Estimated by a model fitted to DFT

theta-Al2O3 (C2/m), In on Al's site next to interstitial Cu | ML-DFT-HSE06 | binding energy (positive if they attract) (In_Al(0) + Cu_i(+1) → In_Al–Cu_i(+1)): 0.11 eV